- Ni₃PtO₈B₂ (No. 12): ML-r2SCAN+U (remark: without LO-TO splitting) highest Γ-point phonon frequency 1407 cm-1
- Mg2Ga2TeRuO12 (P21/c): ML-r²SCAN (remark: without LO-TO splitting) highest Γ-point phonon frequency 781 cm-1
- Y₂SiO₅ (No. 15): ML-HSE (remark: without LO-TO splitting) highest Γ-point phonon frequency 1001 cm-1
- Be₆V₅ (No. 65): ML-r²SCAN (remark: without LO-TO splitting) highest Γ-point phonon frequency 729 cm-1
- ZnY2O4 (Pnma): ML-PBE0 (remark: without LO-TO splitting) highest Γ-point phonon frequency 715 cm-1
- bowieite (Rh₂S₃): ML-r²SCAN (remark: without LO-TO splitting) highest Γ-point phonon frequency 432 cm-1
- Nb₂Hg₂O₇ (No. 227): ML-r²SCAN (remark: without LO-TO splitting) highest Γ-point phonon frequency 849 cm-1
- GaZn₂AgO₄ (No. 121): ML-r²SCAN (remark: without LO-TO splitting) highest Γ-point phonon frequency 640 cm-1
- BaZnSF7 (P-31m): ML-r2SCAN+rVV10 (remark: without LO-TO splitting) highest Γ-point phonon frequency 670 cm-1
- MnYO₃ (No. 15): ML-r2SCAN+U (remark: without LO-TO splitting) highest Γ-point phonon frequency 648 cm-1
- NbGaSr₂O₆ (No. 14): ML-r2SCAN+U (remark: without LO-TO splitting) highest Γ-point phonon frequency 838 cm-1
- Fe₆Al₄O₁₁ (No. 160): ML-r2SCAN+U (remark: without LO-TO splitting) highest Γ-point phonon frequency 756 cm-1